orthorhombic AgSiAuO4 (Imma)
functional: ML-r2SCAN
electron mass (along c): 2.35 m_e

orthorhombic CaNi2O4 (Pbcm)
functional: ML-r2SCAN+U shifted to the HSE06 gap
birefringence at 589 nm: 0.71

monoclinic C6Ag4IN3 (P2_1/c)
functional: ML-r2SCAN+rVV10 shifted to the HSE06 gap
birefringence at long wavelengths: 0.31

tetragonal C2H12Cl4N4O2OsS2 (P-4)
functional: ML-r2SCAN+rVV10
predicted least direct gap: 1.48 eV

triclinic LuScCdHgB2S8 (P-1)
functional: ML-r2SCAN + SOC
valence spin splitting coefficient α: 0.0000 eV Å

tetragonal Ba2TaP4O9 (P4/mmm)
functional: ML-r2SCAN
Young's modulus: 83 GPa

monoclinic SrSi(VO4)2 (C2/m)
functional: ML-r2SCAN shifted to the HSE06 gap
direct absorption at 589 nm: 0.0 per μm

triclinic Zn4NiSn3O12 (P-1)
functional: ML-r2SCAN+U
Debye temperature: 528 K